Properties predicted by machine learning for materials that may not exist (not calculations).

Calculations on a neutral Zn vacancy defect (VZn) in LiAu5Zn2 (Pbam) (Zn-rich) with ML-r2SCAN yield a formation energy of 0.85 eV.
Calculations on Vac_Cu migration in Cu3Sn (P6_3/mmc) (path: the easiest) with ML-r2SCAN on a learned potential's paths yield a migration barrier of 0.54 eV.
With ML-HSE06, we obtain for F on O's site in LiNbO3 (R3c) (remark: further charges may be stable) a (0/+) charge transition level above the VBM of 4.35 eV.
With ML-r2SCAN, we obtain for Y2Ba3Ni2 (C2/m) a ΔEf of -0.01 eV per atom.
Calculations on the (2 1 0) surface plane of Pb6SiO8 (F-43m) with an ML model of the study of adsorption in HSE06 (starting from r2SCAN's structures) yield a ΔE_H* (HSE06) of -0.25 eV.
With ML-r2SCAN+rVV10 with HSE06 band edges, we obtain for monolayer MoSSe (S side down) supported on VSe2 (remark: this method failed a lab check) an n-type barrier height of 0.77 eV.
Calculations on V2NiPd9 (P4/mmm) with ML-r2SCAN, from the Fermi surface yield an average plasma frequency of 3.14 eV.
With ML-r2SCAN+rVV10, we obtain for TbSBr (Pmmn) a rigidity modulus of 16.8 GPa.
Calculations on AlHf on amorphous HfSiO4 with ML-r2SCAN (remark: a learned potential made the glass; this method failed a lab check) yield an eWF of 3.93 eV.
With ML-r2SCAN+rVV10, we obtain for amorphous B61Si27Zr12 oxide (remark: a learned potential made the glass) a dens. of 2.40 g/cm³.
Calculations on Ca(Cl2)2 (P2/m) with ML-HSE06 yield an estimated E_gap of 3.82 eV.
With ML-r2SCAN+U, we obtain for K2Ba2FeNb3O12 (R3m) (remark: without LO-TO splitting) a highest phonon wavenumber at q = 0 (without LO–TO splitting) of 836 1/cm.
With ML-r2SCAN+rVV10, quasi-harmonic to first order, we obtain for AgScTe2 (P3m1) an αV/3 at room temperature (r2SCAN) of 10.6 10⁻⁶/K.
With ML-r2SCAN, we obtain for the (21-30) surface plane of CdSi (P6_3/mmc) a specific surface energy of 0.50 J m⁻².
Calculations on the (2 1 1) surface plane of GeZnP2 (I-42d) with ML-r2SCAN+rVV10 yield a specific surface energy of 1.10 J m⁻².
With ML-r2SCAN, we obtain for a neutral Ge vacancy in LaHfGe (P-62m) (Ge-rich) a formation energy of 3.28 eV.
Calculations on P4/nmm Bi2OS2(001) on R-3m CsICl2(11-20), fit 3 with ML-r2SCAN+rVV10 with HSE06 band edges yield a valence-band offset (film minus the substrate) of 1.26 eV.
Calculations on In2B (Fm-3m) with ML-r2SCAN yield a rigidity modulus of 21.8 GPa.
Calculations on amorphous B85Al15 oxynitride with 15% N with ML-r2SCAN+rVV10 (remark: a learned potential made the glass) yield a formation energy of -2.34 eV per atom.
Calculations on amorphous La0.7Si0.3O1.65 on GaN with ML-r2SCAN with hybrid band edges (remark: a learned potential made the glass; this method failed a lab check) yield a conduction-edge offset (insulator minus the semiconductor) of 2.35 eV.
With ML-r2SCAN, we obtain for Mn2CoSn (F-43m) a ħω_p of 3.52 eV.
Calculations on CuAlCSe (P4/nmm) with ML-HSE06 yield an estimated E_gap of 0.00 eV.
Calculations on amorphous Si45Se37Te18 with ML-r2SCAN+rVV10 (remark: a learned potential made the glass) yield a Young's modulus (Y) of 23.5 GPa.
With ML-r2SCAN, we obtain for amorphous Fe64B18Hf18 (remark: a learned potential made the glass; the modulus is about 15% above a fully relaxed glass's) a Young's modulus (Y) of 150 GPa.